Machine-learning estimates, not calculations

BaZrN2(001) covered by GaAs(100) by ML-predicted r2SCAN+rVV10 → work of separation 1.38 J/m²
Pnma Nb2C(100) on I-42d AgInSe2(101) by ML-predicted r2SCAN+rVV10 (remark: this method failed a lab check: work of separation) → work of separation 2.43 J/m²
Ta3N5(001) covered by Ba2BiSbO6(0001) by ML-predicted r2SCAN+rVV10 → work of separation 1.61 J/m²
Ta2B(101) covered by Mg(0001) by ML-predicted r2SCAN+rVV10 → work of separation 2.49 J/m²
SrIn2P2(0001) covered by YbHg(110) by ML-predicted r2SCAN+rVV10 (remark: this method failed a lab check: work of separation) → work of separation 2 J/m²
Fm-3m RaF2(111) on F-43m SiGe(110) by ML-predicted r2SCAN+rVV10 → work of separation 1.15 J/m²
YSF(10-10) covered by ZrAl3(001) by ML-predicted r2SCAN+rVV10 (remark: this method failed a lab check: work of separation) → work of separation 0.78 J/m²
Bi2Ir2O7(111) covered by Cr3Si(111) by ML-predicted r2SCAN+rVV10 → work of separation 4.14 J/m²
TaMoN(001) covered by Mo3Si(100) by ML-predicted r2SCAN+rVV10 → work of separation 2.29 J/m²
GeSb2Te4(0001) covered by K2SO4(100) by ML-predicted r2SCAN+rVV10 → work of separation 0.16 J/m²
LaTaO4(001) covered by Zr5Te4(100) by ML-predicted r2SCAN+rVV10 (remark: this method failed a lab check: work of separation) → work of separation 0.5 J/m²
Ca(100) covered by PdHg(110) by ML-predicted r2SCAN+rVV10 → work of separation 1.91 J/m²
P4/mmm TiAlN2(110) [rock salt (100)] on Fm-3m BaF2(110) by ML-predicted r2SCAN+rVV10 (remark: this method failed a lab check: work of separation) → work of separation 0.83 J/m²
CdSnAs2(100) covered by Ti3InN(100) by ML-predicted r2SCAN+rVV10 (remark: this method failed a lab check: work of separation) → work of separation 2.19 J/m²
SrSn2As2(0001) covered by CuSe2(010) by ML-predicted r2SCAN+rVV10 → work of separation 0.4 J/m²
RbLuS2(10-14) covered by Rh(111) by ML-predicted r2SCAN+rVV10 (remark: this method failed a lab check: work of separation) → work of separation 1.35 J/m²
CaO2(001) covered by TaSi2(10-10) by ML-predicted r2SCAN+rVV10 (remark: this method failed a lab check: work of separation) → work of separation 5.05 J/m²
Fm-3m Cu(110) on Pnma Sr2Sn(100) by ML-predicted r2SCAN+rVV10 (remark: this method failed a lab check: work of separation) → work of separation 1.56 J/m²
YGe(010) covered by Co2AlSi2(0001) by ML-predicted r2SCAN+rVV10 → work of separation 2.26 J/m²
YbPd(111) covered by Zn(0001) by ML-predicted r2SCAN+rVV10 → work of separation 2.44 J/m²
CaO2(001) covered by NiB(010) by ML-predicted r2SCAN+rVV10 (remark: this method failed a lab check: work of separation) → work of separation 0.77 J/m²
La2O2S(0001) covered by SrZn2P2(0001) by ML-predicted r2SCAN+rVV10 → work of separation 1.57 J/m²
TiAl(101)/CaWO4(112) by ML-predicted r2SCAN+rVV10 (remark: this method failed a lab check: a work of adhesion's change between two substrates) → work of separation 1.46 J/m²
P63/mmc PtSb(10-10) on Pnma TiB(101) by ML-predicted r2SCAN+rVV10 → work of separation 3.4 J/m²